Estimates, from a fitted model

compound | ML-estimated band gap [eV]
SiGe₂S₄: 2.54
Na₂Sn₀.₀₅Ge₁.₉₅Se₅: 2.34
europium holmium copper sulfide (EuHoCuS₃): 1.92
sodium lanthanum telluride (NaLaTe₂): 2.33
BaNb2V2O11 (Cm): 2.08
Zn₂In₂Se₀.₈S₄.₂: 2.58
Bi₁₂.₃₅Sb₀.₆₅S₁₇Br₃: 1.24
Sr₂Zn₀.₄Cd₀.₆SeO₆ (P2₁/c): 3.96
Ba₅Al₀.₆I₂.₄As₅: 1.10
cesium holmium zinc sulfide (CsHoZnS₃): 3.31
scandium thallium iodide (Sc₂Tl₃I₉): 2.48
cadmium zinc gallium oxide (Cd₀.₂Zn₀.₈Ga₂O₄): 4.12
Na₂C₇Se₂F₅: 3.15
zirconium tin sulfide (Zr₀.₉Sn₀.₁S₂): 1.69
strontium yttrium indium telluride (Sr₂YInTe₅): 1.42
NaAlS2 (P-3m1): 4.33
NaLaY₂I₄O₁₅: 4.19
cadmium zinc telluride (Cd₀.₉₄Zn₀.₀₆Te): 1.54
Ba₀.₈Cd₀.₂PrCuS₃: 2.18
potassium cobalt bismuth selenide (KCo₂BiSe₄): 0.56
lead silver selenide (Pb₀.₈Ag₀.₂Se): 0.40
silver gallium indium telluride (AgGa₀.₀₅In₀.₉₅Te₂): 1.01
Ga4V2O11: 3.12
zirconium chromium tungsten oxide (ZrCr₀.₀₆W₁.₉₄O₈): 3.88
calcium tantalum zinc oxide (Ca₃Ta₂ZnO₉) (P3̄m1): 4.57
cobalt nickel sulfide (Co₀.₉₉Ni₀.₀₁S₁.₃₃): 0.46
Ba₂V₄Mo₂H₂O₁₇: 2.01
CdSe0.04S0.96: 2.36
SnTeSe₃.₇₅S₀.₂₅: 1.20
RbV(AgS₂)₂: 1.59
Lu0.83Ho0.17VO4: 3.71
Ba2Ga2Te5: 1.15